Within ML-DFT (r2SCAN), NiSb2 on top of ZnSe(001) is found to have an interface energy of 0.91 J/m². Within ML-DFT (r2SCAN), Sc3In on top of AlN(0001) is found to have an interface energy of 0.50 J/m². Sc on AlAs(001) was studied in ML-DFT (r2SCAN), where its interface energy equals -1.77 J/m². LaPt2 on top of GaSb(110) was studied in ML-DFT (r2SCAN), where its interface energy equals 0.12 J/m². Mg2Au on top of Ga2AsP(001) was studied in ML-DFT (r2SCAN), where its interface energy equals 0.55 J/m². Within ML-DFT (r2SCAN), ScCo on top of F-terminated diamond(110) is found to have an interface energy of -4.71 J/m². LaPt5 on InGaP2(001) was studied in ML-DFT (r2SCAN), where its interface energy equals 0.09 J/m². Within ML-DFT (r2SCAN), TiN on top of InGaP2(110) is found to have an interface energy of 1.76 J/m². Within ML-DFT (r2SCAN), Nb3Ga2 on top of ZnS(001) is found to have an interface energy of 0.74 J/m². MgB2 on top of Cd2SeTe(110) was studied in ML-DFT (r2SCAN), where its interface energy equals 0.67 J/m². NbRh on top of 3C-SiC(100) was studied in ML-DFT (r2SCAN), where its interface energy equals 1.34 J/m². Within ML-DFT (r2SCAN), IrGa on top of InGaAs2(001) is found to have an interface energy of 0.78 J/m². Tl on top of InGaAs2(001) was studied in ML-DFT (r2SCAN), where its interface energy equals 0.57 J/m². Within ML-DFT (r2SCAN), CaGe on top of CdTe(001) is found to have an interface energy of -0.88 J/m². YGe on top of GaN(0001) was studied in ML-DFT (r2SCAN), where its interface energy equals 0.99 J/m². Within ML-DFT (r2SCAN), Er3Si5 on AlGaN2(0001) is found to have an interface energy of 0.18 J/m². In on top of c-BN(110) was studied in ML-DFT (r2SCAN), where its interface energy equals 3.32 J/m². Within ML-DFT (r2SCAN), Zr3Au on top of InAlP2(110) is found to have an interface energy of -0.61 J/m². Ru2B3 on top of Si(111) was studied in ML-DFT (r2SCAN), where its interface energy equals 0.83 J/m². ScIr on top of diamond(110) was studied in ML-DFT (r2SCAN), where its interface energy equals 3.64 J/m². Within ML-DFT (r2SCAN), Ti3Ga on ZnSe(001) is found to have an interface energy of 0.01 J/m². NbZn3 on top of β-Ga2O3(100) was studied in ML-DFT (r2SCAN), where its interface energy equals 1.11 J/m². Gd on top of diamond(100) was studied in ML-DFT (r2SCAN), where its interface energy equals 2.11 J/m². Within ML-DFT (r2SCAN), ErPt3 on top of ZnO(0001) is found to have an interface energy of -0.39 J/m².